Machine-learning estimates, not calculations

{"compound": "monoclinic HfO2", "system": "Al_Hf-N_i complex", "method": "estimated HSE06", "E_B (neutral) [eV]": 3.05}
{"compound": "diamond cubic Si", "system": "Be on Si's site next to Bi on Si's site", "method": "surrogate HSE06", "binding energy with pair and constituents neutral [eV]": 2.33}
{"compound": "BN", "space_group": "F-43m", "system": "Ge substituting for B and a single H interstitial side by side", "method": "ML-estimated HSE06", "E_B (neutral) [eV]": 3.48}
{"compound": "α-quartz SiO2", "system": "F on O's site next to interstitial Li", "method": "ML-HSE06", "binding energy (positive if they attract) (F_O(-1) + Li_i(-1) → F_O–Li_i(-2)) [eV]": -0.03}
{"compound": "Hf0.5Zr0.5O2 in hafnia's polar orthorhombic form, with Hf and Zr in alternate (001) planes", "system": "vacant O site with the As_O substitutional defect as its nearest neighbour", "method": "ML-estimated HSE06", "energy gain upon As_O(-1) + v_O(-2) → As_O–v_O(-3) [eV]": 0.6}
{"compound": "4H-SiC", "system": "P on the Si site beside Hf at a Si site", "method": "ML-predicted HSE06", "fixed-charge binding energy (q = +1) [eV]": 0.05}
{"compound": "α-GaN", "system": "substitutional Na on the Ga sublattice next to interstitial Li", "method": "surrogate HSE06", "binding energy in the neutral charge state [eV]": 3.53}
{"compound": "zinc-blende ZnSe", "space_group": "F-43m", "system": "As-on-Zn substitution immediately neighbouring Ga at a site normally held by Zn", "method": "surrogate HSE06", "binding energy associated with As_Zn(0) + Ga_Zn(+1) → As_Zn–Ga_Zn(+1) [eV]": 0.2}
{"compound": "wurtzite AlN", "system": "Cd_Al-Mg_Al complex", "method": "surrogate HSE06", "binding energy with pair and constituents neutral [eV]": 0.24}
{"compound": "sapphire (Al2O3)", "system": "first-neighbour pair formed by one In atom in place of a host Al atom and substitutional C on the Al site", "method": "ML-estimated HSE06", "pair binding energy for a Fermi level at the valence band's top [eV]": 0.2}
{"compound": "ZnTe", "space_group": "F-43m", "system": "complex of Sc substituting for Zn and a Li atom at an interstitial site", "method": "ML-HSE06", "binding energy (positive if they attract) (Sc_Zn(-1) + Li_i(+1) → Sc_Zn–Li_i(0)) [eV]": 0.61}
{"compound": "m-ZrO2", "system": "W substituting for Zr and the Nb-on-Zr substitution side by side", "method": "surrogate HSE06", "fixed-charge binding energy for Nb_Zr(-1) + W_Zr(0) → Nb_Zr–W_Zr(-1) [eV]": 0.1}
{"compound": "C", "space_group": "Fd-3m", "system": "Ti on C's site next to interstitial H", "method": "surrogate HSE06", "neutral complex dissociation energy [eV]": 0.44}
{"compound": "2H-MoS2", "space_group": "P63/mmc", "system": "calcium at a molybdenum site paired with lanthanum replacing a molybdenum atom", "method": "ML-predicted HSE06", "binding energy for Ca_Mo(-1) + La_Mo(-1) → Ca_Mo–La_Mo(-2) [eV]": 0.29}
{"compound": "monoclinic Ga2O3", "system": "As on Ga's site next to interstitial Co", "method": "surrogate HSE06", "binding energy (Fermi level at the host's own trapped hole's level) [eV]": -1.49}
{"compound": "zinc-blende SiGe", "system": "single Ga atom replacing Ge with an interstitial O atom as its nearest neighbour, an ordered alloy", "method": "ML-HSE06", "binding energy (positive if they attract) (between neutral defects) [eV]": 0.12}
{"compound": "orthorhombic Si2N2O", "system": "Cu on Si's site next to a vacancy of Si", "method": "ML-predicted HSE06", "association energy for Cu_Si(-2) + v_Si(0) → Cu_Si–v_Si(-2) [eV]": 1.36}
{"compound": "germanium", "system": "first-neighbour pair formed by a single Li interstitial and F at an interstitial site", "method": "ML-HSE06", "binding energy when E_F lies at the conduction band's bottom [eV]": 0.55}
{"compound": "bixbyite Y2O3", "system": "nearest-neighbor pair of substitutional Cd on the Y sublattice and Al replacing an Y atom", "method": "ML-HSE06", "equilibrium binding energy at mid-gap [eV]": 0.3}
{"compound": "wurtzite ZnO", "system": "C_O-N_i pair", "method": "ML-estimated HSE06", "binding energy (positive if they attract) (Fermi level at the valence band's top) [eV]": 2.43}
{"compound": "rock-salt MgO", "system": "nearest-neighbour pair of Ag occupying one Mg site and Zr on the Mg sublattice", "method": "surrogate HSE06", "stabilization energy of the pair in Ag_Mg(-1) + Zr_Mg(+1) → Ag_Mg–Zr_Mg(0) [eV]": 0.62}
{"compound": "rutile SnO2", "space_group": "P42/mnm", "system": "C_Sn substitutional defect and substitutional Mg on the Sn site on neighbouring sites", "method": "ML-predicted HSE06", "binding energy (positive if they attract) (between neutral defects) [eV]": 1.45}
{"compound": "zinc-blende GaAs", "space_group": "F-43m", "system": "P at an As site next to a vacant As site", "method": "ML-HSE06", "Fermi-level-dependent binding energy at the conduction band's bottom [eV]": 0.17}
{"compound": "zinc-blende AlAs", "system": "W on Al's site next to interstitial Fe", "method": "ML-estimated HSE06", "binding energy (positive if they attract) (W_Al(+1) + Fe_i(0) → W_Al–Fe_i(+1)) [eV]": 0.49}